A fitted model's guesses (not first-principles results):

ML-DD-RSH-CAM gives yttrium at the thorium position in Rb4ThMo4O16 in C2/c (remark: further charges may be stable) a (0/-) defect level above the top of the valence band of 2.70 eV.
ML-r²SCAN with HSE06 band edges gives N on O's site in SrCa(CO3)2 in Pmc21 (remark: further charges may be stable) a (0/-) defect level above the top of the valence band of 2.88 eV.
ML-r²SCAN with HSE06 band edges predicts that Zn on In's site in InAlO3 in P63/mmc (remark: further charges may be stable) has a (0/-) defect level above the top of the valence band of 1.25 eV.
ML-HSE gives carbon at the oxygen position in Sn3O4 (tritin tetraoxide) in P4_2/mbc (remark: further charges may be stable) a (0/-) defect level above the top of the valence band of 0.86 eV.
ML-r²SCAN with HSE06 band edges predicts that interstitial O in Pb3TiO5 in P4/nmm (remark: further charges may be stable) has a (0/-) defect level above the top of the valence band of 1.01 eV.
ML-r²SCAN with HSE06 band edges predicts that Li on Ca's site in CaSc2TiO6 in R3 (remark: further charges may be stable) has a (0/-) defect level above the top of the valence band of 1.04 eV.
ML-DD-RSH-CAM gives potassium at the thallium position in CsMnTl5O10 in C2/m (remark: further charges may be stable) a (0/-) defect level above the top of the valence band of 1.59 eV.
ML-HSE predicts that H vacancy in BaSr2ScO4H in I4/mcm (remark: further charges may be stable) has a (0/-) defect level above the top of the valence band of 4.19 eV.
ML-DD-RSH-CAM gives an oxygen-site vacancy in Ba2Sr2SbAsO in P-1 (remark: further charges may be stable) a (0/-) defect level above the top of the valence band of 1.89 eV.
ML-DD-RSH-CAM predicts that lithium at the strontium position in SrZnPF in P4/nmm (remark: further charges may be stable) has a (0/-) defect level above the top of the valence band of 0.05 eV.
ML-HSE predicts that N on O's site in Ba4IrO6 in R-3c (remark: further charges may be stable) has a (0/-) defect level above the top of the valence band of 1.09 eV.
ML-HSE predicts that antimony at the germanium position in ordered GeTe0.75Se0.25 in R3m (remark: further charges may be stable) has a (0/-) defect level above the top of the valence band of 0.26 eV.
ML-HSE predicts that nickel at the zinc position in ordered Cd0.5Zn0.5Se in P-4m2 (remark: further charges may be stable) has a (0/-) defect level above the top of the valence band of 1.73 eV.
ML-DD-RSH-CAM predicts that nitrogen at the selenium position in AgCu2PSe4 in I-42m (remark: further charges may be stable) has a (0/-) defect level above the top of the valence band of 0.25 eV.
ML-r²SCAN with HSE06 band edges gives a copper-site vacancy in Ca2CuGa2P3 in P6_3/mmc (remark: further charges may be stable) a (0/-) defect level above the top of the valence band of 0.01 eV.
ML-r²SCAN with HSE06 band edges gives a potassium-site vacancy in K2Ge3P3 in Pmc2_1 (remark: further charges may be stable) a (0/-) defect level above the top of the valence band of 0.24 eV.